Estimates, from a fitted model

# ML-estimated band gap energy [eV]; ML-estimated total thermal conductivity [W/(m K)]; ML-estimated fusion temperature [K]; ML-estimated static dielectric constant
Cd2.8Zn0.2P2O8: 4.49, 1.91, 1411, 10.0
Sm4Te3O4: 1.46, 3.87, 1902, 21.4
La4Zr3O12: 5.06, 2.47, 2558, 26.1
Ge2As2Se4S: 1.62, 0.83, 718, 32.9
monoclinic ZrCo3S2Cl6 (P21/c): 2.22, 1.35, 796, 7.5
Ba3Ta2Fe2Co2O13: 1.94, 2.14, 1863, 23.3
RbAl3P2S10: 3.45, 1.31, 993, 7.3
SrLi4(AlO3)2: 6.57, 2.67, 1648, 9.4